Properties predicted by machine learning for known or invented materials:

With ML-HSE, we obtain for a (010)-oriented K4Ti3Se14 surface (#15) (from the bulk band edges) an ionization potential of 4.7 eV.

Calculations on a neutral vacant calcium site in CaTa2O6 (#136) (Ca-rich) with ML-r²SCAN yield a formation energy of 10.3 eV.

With ML-r²SCAN, we obtain for Ir3Te4Se2 (#12) a bulk modulus of 103 GPa.

With ML-r²SCAN, we obtain for a (010)-oriented Sr2VO4Br surface (#57) (from the bulk band edges) an ionization potential of 6.6 eV.

With ML-r²SCAN, we obtain for MgMn2Pt9 (#123) a bulk modulus of 218 GPa.

With ML-r2SCAN with HSE06 band edges, we obtain for a Hf3Rh5/AlP (110) stack (remark: this method failed a lab check) an electron barrier of 0.7 eV.

Calculations on a (010)-oriented LuGaO3 surface (#12) (from the bulk band edges) with ML-HSE yield an ionization potential of 7.0 eV.

Calculations on a (20-1)-oriented SiSb surface (#12) with ML-r²SCAN yield a surface energy of 0.1 J/m².

With ML-r2SCAN+U, we obtain for Cs2Ge4O9 (#84) a mean electron effective mass of 0.4 electron masses.

With ML-HSE, we obtain for Cd6TeO6F6 (#14) an estimated band gap of 2.5 eV.

Calculations on an a-Ga0.6Y0.4O1.5 gate dielectric on 4H-SiC with ML-r2SCAN with hybrid band edges (remark: a learned potential made the glass; this method failed a lab check) yield an electron barrier of -0.4 eV.

Calculations on LaOF (101)/CaCl2 (010) with ML-r2SCAN+rVV10 (remark: this method failed a lab check) yield a work of separation of 0.8 J/m².